| compound | symmetry | case | theory | surface energy [J m-2] |
|---|---|---|---|---|
| LiY2O3 | Cmmm, no. 65 | (021) slab | ML-r2SCAN meta-GGA | 0.96 |
| RuTa3B4 | Cm, no. 8 | (11-1) slab | ML-r2SCAN meta-GGA | 3.18 |